Ni with Zn in solid solution (450 K) / ML-r²SCAN / grain boundary segregation free energy: -0.18 eV
Rh with P in solid solution (850 K) / ML-r²SCAN / grain boundary segregation free energy: -1.45 eV
Se in Cu at 750 K / ML-r²SCAN / grain boundary segregation free energy: -0.79 eV
H in an hcp Co matrix (T = 750 K) / ML-r²SCAN / grain boundary segregation free energy: -0.17 eV
Si in Co at 850 K / ML-r²SCAN / grain boundary segregation free energy: -0.28 eV
Ag with Y in solid solution (450 K) / ML-r²SCAN / grain boundary segregation free energy: -0.45 eV
Zr in Ta at 400 K / ML-r²SCAN / grain boundary segregation free energy: -0.55 eV
Cu with S in solid solution (700 K) / ML-r²SCAN / grain boundary segregation free energy: -0.96 eV